amorphous W48Ni29P23 / ML-r2SCAN meta-GGA (remark: a learned potential made the glass; the modulus is about 15% above a fully relaxed glass's) / tensile modulus 196 GPa
PuNaSr₂O₆ (space group C2/m) / ML-r2SCAN meta-GGA / hole effective mass m_p* 4 m_0